Estimates from a network trained on simulations for materials that may not exist (not simulated directly)

Within ML-r²SCAN+rVV10 with HSE06 band edges, AlPO₄ (10-10) [P3₁21]/ZnPtF₆ (01-12) [R-3] is found to have an Ev(AlPO₄) - Ev(ZnPtF₆) of -1.33 eV.

Na₃In₃TcO₈ in R-3m was studied in ML-DFT-r2SCAN, where its effective mass of holes equals 5.9 m_e.

a-SiO₂/a-HfO₂ (Ga oxide layer, 10.9×10¹⁴ cations cm⁻²) was studied in ML-DFT-r2SCAN (remark: a learned potential made the glass; this method failed a lab check; the HfO2 is largely crystalline), where its threshold voltage shift equals 0.134 V.

Within ML-r²SCAN with HSE06 band edges, a TiAl₂ contact on InAlAs₂ (110) (remark: this method failed a lab check) is found to have an electron injection barrier of 0.35 eV.